Estimates for ideal, clean interfaces

film of P6_3/mmc V2GaC(0001) on Fm-3m Au(111) by ML-r2SCAN+rVV10 → work of separation 4.5 J/m²
film of Cmcm NiB(010) on Pm-3m ScAl3(111) by ML-r2SCAN+rVV10 → work of separation 3 J/m²
film of Fm-3m MnSe(100) on C2/m PaOBr3(10-1) by ML-r2SCAN+rVV10 → work of separation 0.4 J/m²
film of P6_3/m Nb3S4(10-10) on P-6m2 GaSe(0001) by ML-r2SCAN+rVV10 (remark: this method failed a lab check: work of separation) → work of separation 0.8 J/m²
Fd-3m LiZn(110) on Fm-3m Co(110) by ML-r2SCAN+rVV10 → work of separation 3.1 J/m²
Cmce Ga(111) on P-6m2 MoP(10-11) by ML-r2SCAN+rVV10 → work of separation 3 J/m²
film of I-42d CdSiAs2(110) on P2_1/c LaVO4(010) by ML-r2SCAN+rVV10 → work of separation 0.9 J/m²
Fm-3m LaMg3(110) on Fd-3m YRh2(110) by ML-r2SCAN+rVV10 → work of separation 3.1 J/m²
Fm-3m Ag(100) on R-3m PtCoO2(0001) by ML-r2SCAN+rVV10 → work of separation 3.7 J/m²
SrO-terminated SrTiO3(001) (cubic perovskite structure) covered by Os(0001) by ML-r2SCAN+rVV10 (remark: this method failed a lab check: a work of adhesion's change between two substrates) → work of separation 0.8 J/m²
film of Pm-3m VIr3(111) on Pm-3m ScRh3(110) by ML-r2SCAN+rVV10 → work of separation 4.5 J/m²
film of I4/mmm Ba2ZnN2(101) on P4/nmm NdSF(001) by ML-r2SCAN+rVV10 → work of separation 0.6 J/m²
film of P-6m2 WC(11-20) on I4/mcm Mo5Si3(101) by ML-r2SCAN+rVV10 → work of separation 5.5 J/m²
film of I4/mmm La2BiO2(101) on P-4m2 InGaAs2(100) [zincblende (110)] by ML-r2SCAN+rVV10 (remark: this method failed a lab check: work of separation) → work of separation 0.8 J/m²
film of Pca2_1 PtGeSe(010) on Fd-3m Si(100) by ML-r2SCAN+rVV10 → work of separation 1.7 J/m²
film of P6_3/mmc Ho(10-10) on Im-3m Nb(110) by ML-r2SCAN+rVV10 → work of separation 3.3 J/m²
film of Pm-3m ZrRu(100) on P4_2/mnm FeF2(110) by ML-r2SCAN+rVV10 (remark: this method failed a lab check: work of separation) → work of separation 3 J/m²
ZrN(110) (rock salt structure) covered by K(110) by ML-r2SCAN+rVV10 (remark: this method has passed no lab check, and failed one on pairs that react) → work of separation 1 J/m²
film of Pm-3m PaIr3(100) on Fm-3m GdSb(100) by ML-r2SCAN+rVV10 → work of separation 3.5 J/m²
P6/mmm LaCu2(0001) on P-6m2 GaSe(0001) by ML-r2SCAN+rVV10 (remark: this method failed a lab check: work of separation) → work of separation 0.8 J/m²
film of F-43m BeTe(110) on Fm-3m KCl(100) by ML-r2SCAN+rVV10 → work of separation 0.2 J/m²
film of P2_13 CoSi(110) on Cmcm InI(010) by ML-r2SCAN+rVV10 (remark: this method failed a lab check: work of separation) → work of separation 0.7 J/m²
film of Pna2_1 BeSiN2(010) on Fm-3m SrTe(100) by ML-r2SCAN+rVV10 → work of separation 1 J/m²
film of Fm-3m Pd(111) on Pn-3m Ag2O(100) by ML-r2SCAN+rVV10 (remark: this method failed a lab check: work of separation) → work of separation 2.5 J/m²